Output of a DFT surrogate for known or invented materials (not first-principles results):

At the ML-HSE06 hybrid DFT level, PaSn14O7F33 [Cmcm, no. 63] shows an estimated least direct gap of 3.5 eV.
At the ML-r2SCAN meta-GGA level, SbOBr (antimony oxybromide) [P2_1/c, no. 14] shows an estimated least direct gap with spin-orbit coupling of 3.1 eV.
According to ML-r2SCAN meta-GGA, Ni3Zn2Ti2 [R-3m] has a width of hyperbolic range of 0.00 eV.
According to ML-r2SCAN meta-GGA, TcRe4Ga3 [P4/mmm, no. 123] has a log moment slope with log volume of 5.6.
According to ML-r2SCAN meta-GGA, Co2Ti3Te8 [C2/m, no. 12] has a transverse sound speed of 2.0 km/s.
At the ML-r2SCAN meta-GGA level, MoAs3P [I-4] shows an elastic constant (C44) of 69 GPa.
According to ML-r2SCAN with HSE06 band edges, ZrCu5 on AlGaSb2(110) (remark: this method failed a lab check) has a hole barrier of 0.5 eV.
According to ML-r2SCAN+rVV10, Sr4SiP4 [P4_2/nmc, no. 137] has a distance to the next conduction band of 0.3 eV.